At the ML-r²SCAN level, HfBeB4 [Cmmm] (remark: without LO-TO splitting) shows a highest phonon wavenumber at q = 0 (without LO–TO splitting) of 1061 1/cm.